the In0.3125Al0.6875As0.5625P0.4375–AlxGa1−xAs (x = 0.6875) heterointerface (substrate: GaAs(001)) was studied in ML-HSE06+SOC (remark: this method failed a lab check), where its valence band step from Al0.6875Ga0.3125As to In0.3125Al0.6875As0.5625P0.4375 equals -0.13 eV.
amorphous 55Sc2O3–45TiO2 (mol%) was studied in ML-r²SCAN+rVV10 (remark: a learned potential made the glass), where its Young's modulus equals 135 GPa.